Estimated by a model fitted to DFT

| Crystal | Functional | Remark | Work of separation [J/m2] |
|---|---|---|---|
| thortveitite-structured Y2Si2O7(111)/Cu(001) interface | ML-estimated r2SCAN+rVV10 | this method failed a lab check: a work of adhesion's change between two substrates | 0.9 |
| trigonal Co2AlSi2(0001) on top of hexagonal BaAgP(0001) | ML-estimated r2SCAN+rVV10 | this method failed a lab check: work of separation | 0.9 |
| P212121 Ag2SiO3(001) on P42/mnm MgSb2O6(001) | ML-estimated r2SCAN+rVV10 | - | 1.5 |
| Fm-3m Al(100) on R-3c Zr3O(11-23) | ML-estimated r2SCAN+rVV10 | - | 3 |
| Immm RbO(001) on P21/c As2S3(010) | ML-estimated r2SCAN+rVV10 | - | 0.4 |
| cubic Yb(100) on top of tetragonal WSi2(110) | ML-estimated r2SCAN+rVV10 | - | 2.6 |
| tetragonal CuAl2(211) on top of rhombohedral PdCoO2(0001) | ML-estimated r2SCAN+rVV10 | - | 5.2 |
| Pnma LaGaO3(100) on F-43m SiGe(110) | ML-estimated r2SCAN+rVV10 | - | 2 |